Estimates, from a fitted model

# ML-estimated thermal conductivity k [W/(m K)]; ML-estimated enthalpy of formation [eV per atom]; ML-estimated polycrystalline shear modulus [gigapascals]; ML-estimated bulk modulus [GPa]
LiY0.9Er0.1F4 is 4.74, -4.06, 35, 81
Rb2NaNdCl6 is 0.81, -2.43, 10, 19.6
LiGaAg2Se3 is 0.445, -0.61, 14, 41.1
K2Rb2Al2Te5 is 0.59, -1.06, 7.3, 14.9
CsBiTe2 is 0.57, -0.63, 14, 26.2
Zr0.8Ti0.2CoSb is 11.6, -0.76, 80, 133
Al0.29B0.71N is 38.8, -1.33, 210, 272
BaZnSe3 is 0.62, -1.29, 19, 37.4
Ti0.98Zr0.02N0.96 is 60, -1.78, 190, 302
KHCCl4 is 0.94, -0.94, 4.4, 8.7
SiAg2As2S8 is 0.68, -0.31, 13, 25.9
Er6FeTe2 is 1.14, -0.73, 33, 61
Zr0.7S0.3NiSb is 5.1, -0.77, 53, 112
La2Cr3Sb2As6 is 2.99, -0.63, 46, 85
Zr0.78Y0.22O1.926 is 2.16, -3.82, 90, 170
Er2HfO5 is 4.47, -3.90, 73, 151
Ba0.17Eu0.83TiO3 is 2.64, -3.48, 100, 177
In4Te2Zn4S10Ge is 1.62, -0.75, 21, 40.7
Rb2BeSnSe4 is 0.89, -1.01, 11, 20.1
EuRe3AgSbP4 is 3.89, -0.46, 63, 126
Au3SnP7 (P21/m) is 3.03, -0.13, 45, 92
Sr6Ga3As7 is 1.22, -1.03, 28, 48.2
RbH4BrO2 (Pmc2_1) is 1.10, -1.25, 7.0, 14.5
Al4H3In2N12Ta3 is 4.65, -0.93, 67, 126